Neural-network predictions for real and hypothetical materials (not first-principles results):

| Formula | Space group | Theory | Energy width ΔE of the hyperbolic window [eV] |
|---|---|---|---|
| CdSc<sub>2</sub>Y<sub>2</sub> | #65 | ML-r2SCAN meta-GGA | 0.000 |
| SnHfS<sub>2</sub> | #166 | ML-r2SCAN meta-GGA | 0.325 |
| Mn<sub>2</sub>LuBC | #63 | ML-r2SCAN meta-GGA | 0.000 |
| Nb3Ag2 | Fdd2 | ML-r2SCAN meta-GGA | 0.000 |
| Sr5I4Sn | P4/mmm | ML-r2SCAN meta-GGA | 0.070 |
| Ni4Cu | Immm | ML-r2SCAN meta-GGA | 0.000 |
| KCr4O8 | I4/m | ML-r2SCAN meta-GGA | 0.000 |
| WCo<sub>6</sub>Fe<sub>2</sub>Lu<sub>2</sub> | #166 | ML-r2SCAN meta-GGA | 0.000 |
| Au8Ni4FeEr3La4 | P4/nmm, #129 | ML-r2SCAN meta-GGA | 0.000 |
| Pd2Ir3AuSi4 | P-4m2 | ML-r2SCAN meta-GGA | 0.000 |
| Mg3In9GaRh5 | P4/mmm | ML-r2SCAN meta-GGA | 0.000 |
| IrTa<sub>2</sub>Si<sub>2</sub> | #12 | ML-r2SCAN meta-GGA | 0.000 |
| Ti<sub>2</sub>Pd<sub>3</sub>La<sub>8</sub> | #155 | ML-r2SCAN meta-GGA | 0.000 |
| Pd<sub>2</sub>La<sub>2</sub>Ca | #127 | ML-r2SCAN meta-GGA | 0.000 |
| Ni<sub>2</sub>S | #36 | ML-r2SCAN meta-GGA | 0.000 |
| Mg8Si | I4/mmm | ML-r2SCAN meta-GGA | 0.000 |